Estimates, from a fitted model

Columns: ML-estimated band gap [eV]; ML-estimated Young's modulus [gigapascals]; ML-estimated total thermal conductivity [W/(m K)]; ML-estimated average volume per atom [Å³]
Bi₁.₉₄As₀.₀₆SI₂O₁₁ | 3.76 55 0.87 14.86
Ho(InS₂)₃ | 1.19 72 1.20 22.0
AlHS | 3.97 42.7 9.2 18.40
GaSi7AgSe13S3 | 2.25 30.5 1.05 26.2
Bi₂S₄O₁₁ | 3.63 44.3 1.44 14.75
SnSb₀.₁₁Bi₁.₈₉Se₄ | 0.45 50 0.69 27.8
NbCuO₂ (niobium copper oxide) | 1.19 160 11.1 12.02
Sn0.09Ge0.91S | 1.52 47.8 1.12 21.6
Cd₁.₉₆Se₀.₀₄BiVO₆ | 2.78 80 1.33 14.13
LiRb₃(CoO₃)₂ | 1.57 39.1 1.56 17.23
GaP₀.₈₃Sb₀.₁₇ | 1.81 122 16.1 21.5
Li₁.₅Na₀.₅PtO₃ (lithium sodium platinum oxide) | 2.21 126 4.14 9.86
TlAlO₃ (thallium aluminum oxide) (space group Pnma) | 2.71 219 5.3 10.60
K4Mg4Si19 | 0.93 80 4.46 21.8
LaTa₀.₉₉Nb₀.₀₁P₂O (space group Imma) | 0.62 155 2.26 18.37
Ba0.23Ca1.77ZnSO6 | 5.76 96 1.59 12.74